Calculated results with some random noise added

With approximate HSE06, we obtain for Ga substituting for Sn paired with Zn on the Sn site in rutile SnO2 a -2/-3 thermodynamic level (from VBM) of 1.96 eV.